glassy GeTeSe (atomic ratio Ge:Te:Se = 10:66:24) by ML-r²SCAN+rVV10 (remark: a learned potential made the glass) → E_form 0.05 eV per atom
glassy Mg₃₉Zn₁₁O₅₀ by ML-r²SCAN+rVV10 (remark: a learned potential made the glass) → E_form -2.51 eV per atom
non-crystalline silicon titanium oxide (Ti/(Si+Ti) = 0.09) by ML-r²SCAN+rVV10 (remark: a learned potential made the glass) → E_form -3.00 eV per atom
amorphous Hf53Pb36Ta11 oxide by ML-r²SCAN+rVV10 (remark: a learned potential made the glass) → E_form -2.96 eV per atom